Approximate values from a learned model (not calculations).

NaBe₁₂B₁₆C₇ (C2/m) was studied in ML-DFT-r2SCAN, where its formation energy from the elements equals -0.15 eV/atom. the Ge₂MoO₅ (001) surface (I4₁/amd) was studied in ML-DFT-r2SCAN, where its E_surf equals 0.10 J m-2. Within ML-HSE06, on the structure from r2SCAN+U, Gd2Sc3Mn4Cr3O16 (R-3m) is found to have an electronic part of the relative permittivity (ε_el) of 4.68. Within ML-DFT-r2SCAN, ZrIr2 on ZnO(0001) is found to have a specific interfacial energy of -1.81 J m-2. Within ML-DFT-r2SCAN, Ti₂AuAl (P4/mmm) is found to have a free-carrier plasma frequency of 4.46 eV. Y₂NiPt (Pmc2₁) was studied in ML-DFT-r2SCAN, where its orientation-averaged linear expansion coefficient α(300 K) equals 11.0 ×10⁻⁶ K⁻¹. Within ML-DFT-r2SCAN, Sc₂MgIr₃ (P-3m1) is found to have a free-carrier plasma frequency of 6.03 eV. Within ML-r2SCAN, quasi-harmonic to first order, Mg₂NbIr₃ (Cmmm) is found to have an α_V/3 at 300 K (r2SCAN) of 8.2 ×10⁻⁶ K⁻¹. LaZrGa₅FePtAu (P4mm) was studied in ML-DFT-r2SCAN, where its compression modulus equals 108 GPa. Within ML-DFT-r2SCAN, Mo-doped Ir at 400 K is found to have a grain-boundary segregation free energy ΔG_seg of -0.17 eV. the SrTiO₃/Na₀.₅K₀.₅TaO₃ interface, strained to NaSbO₃ (001) was studied in an ML model of a dielectric-dependent hybrid + spin-orbit coupling (remark: this method failed a lab check), where its CBO (K₀.₅Na₀.₅TaO₃ relative to SrTiO₃) equals 0.05 eV. amorphous As₃₇S₁₈Sb₂₁Te₂₄ was studied in ML-r2SCAN+rVV10 (remark: a learned potential made the glass), where its gravimetric density equals 5.01 g/cm3. Within ML-r2SCAN+rVV10 with HSE06 band edges, Fm-3m Ag(110) on Fm-3m NaBr(100), fit 3 (remark: this method failed a lab check) is found to have a Φ_Bn of 1.87 eV. amorphous HfScZrOxNy (Hf:Sc:Zr = 64:24:12, O:N = 62:38) was studied in ML-DFT-r2SCAN (remark: a learned potential made the glass), where its static k value equals 24.3. Within ML-DFT-r2SCAN, the AgGaTe₂ (101) surface (I-42d) is found to have an E_surf of 0.31 J m-2. the Ti₈Ru₁₃Ge₇ (001) surface (P4/nmm) was studied in ML-DFT-r2SCAN, where its work function equals 4.33 eV. amorphous Si₀.₆₆Sc₀.₃₄O₁.₈₃ was studied in ML-DFT-r2SCAN (remark: a learned potential made the glass), where its ΔE_f equals -3.14 eV/atom. SrPd₅(10-10)/TaON(11-1) was studied in ML-r2SCAN+rVV10 with HSE06 band edges (remark: this method failed a lab check), where its Φ_Bn equals 0.57 eV. Within ML-DFT-r2SCAN, Mn₇ZnFe₇Mo (Pmma) is found to have a predicted band gap of 0.00 eV. Within ML-HSE06 + spin-orbit coupling, the InAs/In₀.₂₅Al₀.₇₅As₀.₅P₀.₅ interface, strained to InAs₀.₂₅P₀.₇₅ (110) (remark: this method failed a lab check) is found to have a CBO (In₀.₂₅Al₀.₇₅As₀.₅P₀.₅ relative to InAs) of 0.73 eV. Within ML-DFT-HSE06, Sr₉Mg₃Nb₃N₁₄ (P-42m) is found to have a predicted band gap of 0.11 eV. Sc3Tc on amorphous SiO2 was studied in ML-DFT-r2SCAN (remark: a learned potential made the glass; this method failed a lab check), where its metal gate effective work function equals 3.27 eV. Within ML-r2SCAN+rVV10, amorphous Si₀.₃₂Ge₀.₃₁B₀.₃₁P₀.₀₆O₁.₈₇₅ (remark: a learned potential made the glass) is found to have an energy of formation of -2.39 eV/atom. Within ML-DFT-r2SCAN, AlGa2Bi3O9 (P1) is found to have a clamped-ion permittivity ε_∞ computed with the r2SCAN functional of 5.34. Within ML-HSE06 + spin-orbit coupling, the Zn₀.₃₁₂₅Mg₀.₆₈₇₅S₀.₀₆₂₅Te₀.₉₃₇₅/HgTe interface, strained to CdTe (001) (remark: this method failed a lab check) is found to have a VBO (Zn₀.₃₁₂₅Mg₀.₆₈₇₅S₀.₀₆₂₅Te₀.₉₃₇₅ relative to HgTe) of -0.78 eV. Within ML-DFT-HSE06, Ba2LaAu (P4mm) is found to have a predicted band gap of 0.00 eV. Within ML-DFT-r2SCAN, Fe8Si2B3 (Pmmn) is found to have a room-temperature resistivity of 59 μΩ cm. Within ML-DFT-r2SCAN, Sr₃Co₂Ga₄ (P-6) is found to have a free-carrier plasma frequency of 1.92 eV. K₂TiSiO₄ (P-1) was studied in ML-DFT-r2SCAN, where its formation energy from the elements equals -2.59 eV/atom. Within ML-r2SCAN with HSE06 band edges, the YIn/ZnSe(110) metal-semiconductor junction (remark: this method failed a lab check) is found to have a Φ_Bn of 0.35 eV. amorphous Ge16As9Se75 was studied in ML-DFT-HSE06 (remark: a learned potential made the glass), where its predicted E_g (without band tails) equals 2.35 eV. Within ML-DFT-r2SCAN, NaAsTe (R-3) is found to have a clamped-ion permittivity ε_∞ computed with the r2SCAN functional of 7.68.